Neural-network predictions for known or invented materials.

[ML-DFT (PBEsol)] Ti₃KAs₄ (R-3m, rhombohedral): estimated band-gap energy = 0.00 eV
[ML-r2SCAN+U] ZnHg₂I₆ (C2/m, monoclinic): conduction-band effective mass = 0.47 m_e
[ML-r2SCAN+rVV10] Rb2AlOHF5 (P2): compression modulus = 36.4 GPa
[ML-r2SCAN+rVV10] HfHg₃O₅ (Pnma, orthorhombic): formation energy from the elements = -1.45 eV per atom
[ML-r2SCAN meta-GGA] ZrSi₂/ZnO (0001): interfacial energy γ = -3.00 J/m^2
[ML-r2SCAN with HSE06 band edges] BaSi₆/Si (110), with Li segregated at the interface (remark: this method failed a lab check): E_c − E_F at the interface = 0.55 eV
[ML-r2SCAN+rVV10] CoMnCuGeTe₄ (P2₁/c, monoclinic): estimated band-gap energy = 0.00 eV
[ML-r2SCAN meta-GGA] GaIn₂Au (R-3m, rhombohedral): formation energy from the elements = -0.11 eV per atom